Machine-learning estimates, not calculations

formula  functional  work of separation W_sep [J/m2]
film of fcc Pt(100) on L12 VRh₃(100)  ML-estimated r²SCAN+rVV10  5.7